Estimates, from a fitted model

For each compound: ML-estimated thermal conductivity k [W/(m K)]; ML-estimated bulk modulus [GPa]; ML-estimated Debye temperature Θ_D [kelvins]; ML-estimated T_m [K]; ML-estimated coefficient of linear thermal expansion [ppm/K]
NaLaSrSe3, 1.6 38.9 230 1516 16.9
Sr3CuIrS6, 1.0 65 270 1499 13.2
RbHoSi3W2O14, 2.4 84 390 1581 6.5
Gd6Mg4CdSi3O20, 2.3 151 470 1950 8.2
NiSbPt, 21 166 250 1367 12.4
MgSbS3, 1.4 33.6 260 961 13.4
Cu0.999MoO4Tm0.001, 3.6 103 390 1319 10.3
strontium selenogallate (SrGa2Se4), 1.4 34.5 220 1290 14.3